Surrogate-model predictions

1. P4/mbm Hf3Ge2(110)/4H SiC(11-20) stack: estimated r2SCAN+rVV10 (remark: this method failed a lab check: work of separation) interface separation energy 3.35 J/m²
2. Pm-3m MgPd(100)/Pnma FeB(110) stack: estimated r2SCAN+rVV10 interface separation energy 2.99 J/m²
3. Fd-3m ZrMo2(111)/Pm-3m ZrIr3(100) stack: estimated r2SCAN+rVV10 interface separation energy 6.14 J/m²
4. Fm-3m NdSb(100) on P63/mmc Co(0001): estimated r2SCAN+rVV10 interface separation energy 2.27 J/m²